Estimates from a network trained on simulations (not calculations)

ML-r2SCAN gives the (10-1) surface of CeGe7O16 (space group P1) an IP of 7.92 eV. ML-r2SCAN gives a (11̄2)-oriented surface of TaTbCa₂O₆ (space group P1̄) (remark: 4f levels left out) an IP of 5.83 eV. ML-r2SCAN gives a (010)-oriented surface of Sr₃HgO₄ (space group Pmn2₁) an IP of 3.88 eV. ML-r2SCAN predicts that the (011) surface of AgGa4ReO10 (space group P-1) has an IP of 6.55 eV. ML-r²SCAN+rVV10 predicts that the (103) surface of HgZn4CdTe6 (space group P-421m) has an IP of 5.38 eV. ML-r²SCAN+rVV10 gives a (111)-oriented surface of K₂Sb₂O₅ (space group Cmcm) an IP of 4.31 eV. ML-r2SCAN gives a (010)-oriented surface of Zr₅Bi₂O₁₃ (space group P2₁/c) an IP of 5.80 eV. ML-r2SCAN predicts that a (011̄)-oriented surface of InKS₂ (space group P1̄) has an IP of 5.17 eV. ML-r2SCAN predicts that a (101̄)-oriented surface of Sc₈MgK₁₀GeSe₂₀ (space group P2/m) has an IP of 4.58 eV. ML-r2SCAN predicts that a (0001)-oriented surface of Ba₂ZnN₆H₁₂ (space group R3̄) has an IP of 4.11 eV. ML-r2SCAN gives a (001)-oriented surface of GaTiNdO₅ (space group P1̄) (remark: 4f levels left out) an IP of 6.45 eV. ML-r²SCAN+rVV10 predicts that a (010)-oriented surface of C₄₉H₂₆ (space group P1) has an IP of 4.17 eV. ML-r²SCAN+U+rVV10 predicts that a (0001)-oriented surface of SiGeO₃ (space group R3̄) has an IP of 5.79 eV. ML-r2SCAN predicts that a (102)-oriented surface of ThCo₂Sc₂BaO₈ (space group P4/mmm) has an IP of 3.93 eV. ML-r2SCAN predicts that a (201̄)-oriented surface of Ni₂InO₇ (space group C2/c) has an IP of 6.57 eV. ML-r²SCAN+rVV10 gives the (001) surface of NaInAs (space group C2/m) an IP of 3.13 eV. ML-r2SCAN predicts that a (510)-oriented surface of UCa₂Rb₂O₆ (space group C2/m) has an IP of 4.10 eV. ML-r2SCAN gives the (11-20) surface of AgSbO3 (space group R3c) an IP of 6.51 eV. ML-r²SCAN+rVV10 predicts that a (111̄)-oriented surface of GaInS₃ (space group P1) has an IP of 6.50 eV. ML-r2SCAN gives a (112)-oriented surface of ThBa₃Te₇ (space group Imm2) an IP of 4.45 eV. ML-r²SCAN+rVV10 predicts that a (121)-oriented surface of HfMgS₃ (space group Pnma) has an IP of 6.50 eV. ML-r2SCAN predicts that a (112̄0)-oriented surface of VHN₂ (space group R3m) has an IP of 4.84 eV. ML-r2SCAN predicts that the (110) surface of HgSb2O4 (space group P42/mbc) has an IP of 6.25 eV. ML-r²SCAN+U predicts that a (112̄0)-oriented surface of Fe₃Se₇P (space group R3m) has an IP of 5.62 eV. ML-r²SCAN+D4 gives a (131)-oriented surface of Al₆Ga₄Pb₃GeO₂₀ (space group C2/m) an IP of 6.29 eV. ML-r²SCAN+rVV10 predicts that the (10-14) surface of Y2SrO2Se2 (space group P3m1) has an IP of 4.76 eV. ML-r2SCAN gives a (112̄6)-oriented surface of Al₄Te₂O₉ (space group P3̄c1) an IP of 5.36 eV. ML-r2SCAN gives a (100)-oriented surface of MoPtBa₂O₆ (space group Fm3̄m) an IP of 2.83 eV. ML-r2SCAN gives a (013)-oriented surface of dysprosium(III) oxide (Dy₂O₃) (space group Pnma) (remark: 4f levels left out) an IP of 6.02 eV. ML-r²SCAN+rVV10 predicts that a (101)-oriented surface of CaAl(HAsO₄)(AsO₄)·2H₂O (space group P2₁) has an IP of 7.17 eV. ML-r2SCAN predicts that a (111)-oriented surface of lanthanum(III) oxide (La₂O₃) (space group Ia3̄) has an IP of 4.88 eV. ML-r²SCAN+rVV10 gives a (0001)-oriented surface of W₂Cr₃Bi₃Se₁₃ (space group P312) an IP of 4.81 eV.